Q: What does ML-r2SCAN+rVV10 give for Sr2PdAuP2 (P-6m2)?
A: The elastic stiffness constant C12 is 84 GPa.

Q: What does ML-r²SCAN give for La3YTaRe2Ag5 (P4/mmm, #123)?
A: The elastic stiffness constant C12 is 67 GPa.

Task: estimate the ML-r²SCAN result for Ta4Au (I4/m, #87).
Answer: elastic stiffness constant C12 177 GPa

Task: estimate the ML-r²SCAN result for Ba5V3O12Cl (P63/m).
Answer: elastic stiffness constant C12 40 GPa

Task: estimate the ML-r²SCAN result for SrSn3(PO4)4 (P21, #4).
Answer: elastic stiffness constant C12 24 GPa

Task: estimate the ML-r²SCAN result for MgMnCeS4 (P-1, #2).
Answer: elastic stiffness constant C12 42 GPa

Q: What does ML-r²SCAN give for La2Pt8As (P4/mmm)?
A: The elastic stiffness constant C12 is 142 GPa.

Task: estimate the ML-r²SCAN result for AlCuSe2O8 (P2/c, #13).
Answer: elastic stiffness constant C12 37 GPa